Task: estimate the ML-r2SCAN meta-GGA result for Hf$_{3}$V/a-ZrO$_{2}$, with 4.5 O/nm² at the interface (remark: a learned potential made the glass; this method failed a lab check).
Answer: effective work function 3.6 eV

Task: estimate the ML-r2SCAN meta-GGA result for crystalline WTlN$_{2}$/a-Al$_{2}$O$_{3}$ (remark: a learned potential made the glass; this method failed a lab check).
Answer: effective work function 4.2 eV